ML-r2SCAN+rVV10 gives ZrSbSeBr3 [P2/m] a valence-band density-of-states effective mass of 2.07 m_0.